Properties predicted by machine learning for real and hypothetical materials.

| Compound | Space group | Theory | Modulus of elasticity in shear [GPa] |
|---|---|---|---|
| ZnSrBaP2 | Cmc2_1, no. 36 | ML-r²SCAN+rVV10 | 28.7 |